Importantly, the ML-estimated Debye temperature of Cr2 Sb2 Sr1 (space group I4/mmm) is 197 kelvins.
Importantly, the ML-estimated elastic modulus E of TbCuSi3Ni10 is 210 gigapascals.
Importantly, the ML-estimated volume modulus of NH4V4O6Br is 90 gigapascals.
Importantly, the ML-estimated fundamental gap of Cs1 Se4 Sm1 Sn1 is 2.12 eV.
Importantly, the ML-estimated fundamental gap of Cs3 In2 La9 Mg3 S21 is 3.72 eV.
Importantly, the ML-estimated high-frequency permittivity of CoCl is 5.7.
Importantly, the ML-estimated static permittivity of Ba2InNbW0.003Mo0.017O6.06 is 29.
Importantly, the ML-estimated thermal conductivity of Ba1 Bi1 F1 S3 Sr1 is 0.85 W/(m K).
Importantly, the ML-estimated fundamental gap of Ba1 Cu1 Te3 Tm1 (Cmcm) is 1.19 eV.
Importantly, the ML-estimated Debye temperature of Tm0.85Dy0.15H3 is 489 kelvins.
Importantly, the ML-estimated coefficient of thermal expansion of Bi1 Lu1 O3 is 3.8 ×10⁻⁶ K⁻¹.
Importantly, the ML-estimated volume per atom of LiDySe2O8 is 12.62 Å³.